Rough figures, taken from calculations and perturbed at random

baddeleyite-type hafnium oxide, Sr–Ta complex (SrHf–TaHf) | approximate HSE06 hybrid DFT | (2−/3−) triple acceptor level above the valence band: 5.13 eV